CoMg2 (Cmcm), (001) surface
functional: ML-r2SCAN
workfunction: 3.75 eV

Co3Pb (Pmmn), (010) surface
functional: ML-r2SCAN
workfunction: 4.15 eV

InSc$_{8}$Se$_{4}$ (110) surface (I4/m)
functional: ML-r2SCAN
workfunction: 3.13 eV

ReSbSe (110) surface (Pmn2$_{1}$)
functional: ML-r2SCAN+rVV10
workfunction: 4.75 eV

O$_{5}$Sr$_{2}$Ti$_{2}$ (102) surface (P4/mmm)
functional: ML-r2SCAN
workfunction: 2.74 eV

Bi$_{2}$SeY$_{2}$Zr (10$\bar{1}$2) surface (P6$_{3}$/mmc)
functional: ML-r2SCAN
workfunction: 3.44 eV

SiTc$_{2}$Ti (100) surface (Pnma)
functional: ML-r2SCAN
workfunction: 4.00 eV

BaSc$_{4}$Zn$_{5}$ (01$\bar{1}$5) surface (R3)
functional: ML-r2SCAN+rVV10
workfunction: 3.14 eV